A fitted model's guesses for possibly hypothetical materials (not calculations):

Formula & Theory & Remark & Ideal work of separation (W$_{sep}$) [J/m2] \\
\hline
Fm$\bar{3}$m Th(100) on top of P$\bar{3}$m1 HfS$_2$(0001) & ML-r2SCAN+rVV10 & this method failed a lab check & 1.82 \\
Pnma YScO3(001) on P21/m ZrSe3(001) & ML-r2SCAN+rVV10 & this method failed a lab check & 0.42 \\
Im$\bar{3}$m Fe(110) on top of P6$_3$/mmc LaSeF(10$\bar{1}$2) & ML-r2SCAN+rVV10 & this method failed a lab check & 1.51 \\
Pm$\bar{3}$m BaZrO$_3$(110) on top of Ibam SiS$_2$(110) & ML-r2SCAN+rVV10 & this method failed a lab check & 0.29 \\
F-43m CdTe(100) on Pnma SrCaGe(001) & ML-r2SCAN+rVV10 & this method failed a lab check & 1.21 \\
P4/mbm Nb3Si2(100) on P63/mmc AuSn(10-11) & ML-r2SCAN+rVV10 & this method failed a lab check & 3.01 \\
P2$_1$/c La$_2$SiO$_5$(010) on top of Pnma MoGe$_2$(101) & ML-r2SCAN+rVV10 & this method failed a lab check & 1.03 \\
Fm$\bar{3}$m NaCl(110) on top of P6$_3$/mmc PdTe(10$\bar{1}$0) & ML-r2SCAN+rVV10 & this method failed a lab check & 0.30 \\
Pm$\bar{3}$m K$_3$OI(100) on top of Pnma CsPbBr$_3$(010) & ML-r2SCAN+rVV10 & this method failed a lab check & 1.18 \\
Cmmm BiTi$_8$O$_7$(010) on top of Fm$\bar{3}$m Au(111) & ML-r2SCAN+rVV10 & this method failed a lab check & 1.98 \\
R$\bar{3}$c TeO$_3$(01$\bar{1}$2) on top of R3m InSe(0001) & ML-r2SCAN+rVV10 & this method failed a lab check & 0.62 \\
Fm-3m DyH2(111) on I41/amd WB(001) & ML-r2SCAN+rVV10 & this method failed a lab check & 2.81 \\
Fd$\bar{3}$m LaRh$_2$(110) on top of P$\bar{4}$3m Cu$_3$VS$_4$(110) & ML-r2SCAN+rVV10 & this method failed a lab check & 2.17 \\
P6$_3$/mmc Zn(10$\bar{1}$0) on top of I4/mmm Pt$_2$Si(112) & ML-r2SCAN+rVV10 & this method failed a lab check & 2.41 \\
Fm$\bar{3}$m Al(100) on top of F$\bar{4}$3m NiMnSb(110) & ML-r2SCAN+rVV10 & this method failed a lab check & 2.35 \\
F$\bar{4}$3m YPtSb(110) on top of Fm$\bar{3}$m SnTe(100) & ML-r2SCAN+rVV10 & this method failed a lab check & 1.15 \\
film of tetragonal Cu2ZnGeS4(001) on rock-salt MgO(100), fit 2 & ML-r2SCAN+rVV10 & this method failed a lab check & 0.63 \\
P4/mmm BaNb$_7$O$_9$(001) on top of I$\bar{4}$2d ZnSnSb$_2$(110) & ML-r2SCAN+rVV10 & this method failed a lab check & 0.80 \\
P$\bar{4}$m2 Si$_3$Ge(112) [diamond structure (110)] on top of I4/mmm Rb$_2$HgO$_2$(110) & ML-r2SCAN+rVV10 & this method failed a lab check & 1.50 \\
I41md TaAs(101) on Pbcn Rh2S3(100) & ML-r2SCAN+rVV10 & this method failed a lab check & 1.99 \\
Pa$\bar{3}$ SrN$_2$O$_6$(110) on top of P3$_2$21 SiO$_2$(01$\bar{1}$1) & ML-r2SCAN+rVV10 & this method failed a lab check & 0.98 \\
Fm$\bar{3}$m NiSi$_2$(110) on top of Pm$\bar{3}$m Ca$_3$SnO(100) & ML-r2SCAN+rVV10 & this method failed a lab check & 1.30 \\
R$\bar{3}$m CdCN$_2$(01$\bar{1}$2) on top of P6$_2$22 NbSi$_2$(10$\bar{1}$0), coincidence cell 2 & ML-r2SCAN+rVV10 & this method failed a lab check & 1.74 \\
Fm$\bar{3}$m HfB$_{12}$(111) on top of Fm$\bar{3}$m Mg$_2$Sn(110) & ML-r2SCAN+rVV10 & this method failed a lab check & 2.34 \\
Pmn21 Cu2ZnSiS4(010) on F-43m ZnS(110) & ML-r2SCAN+rVV10 & this method failed a lab check & 0.42 \\
P4/nmm TaMoN(001) on top of Fm$\bar{3}$m GdSb(100) & ML-r2SCAN+rVV10 & this method failed a lab check & 1.20 \\
P6$_3$/mmc Mg(0001) on top of I4/mmm SrGa$_4$(103) & ML-r2SCAN+rVV10 & this method failed a lab check & 1.28 \\
R$\bar{3}$m Sb(0001) on top of Cmcm NbB(001) & ML-r2SCAN+rVV10 & this method failed a lab check & 1.90 \\
R$\bar{3}$m PtCoO$_2$(01$\bar{1}$2) on top of P6$_3$/mmc WSe$_2$(0001) & ML-r2SCAN+rVV10 & this method failed a lab check & 0.60 \\
Fm$\bar{3}$m Cu(111) on top of Imma Ca$_3$GeO(011) & ML-r2SCAN+rVV10 & this method failed a lab check & 1.83 \\
I4/m Zr5Te4(110) on P63/mmc Cr2AlC(0001) & ML-r2SCAN+rVV10 & this method failed a lab check & 2.45 \\
Fdd2 Sr$_3$P$_4$(010) on top of Fd$\bar{3}$m Si(111), coincidence cell 3 & ML-r2SCAN+rVV10 & this method failed a lab check & 1.53 \\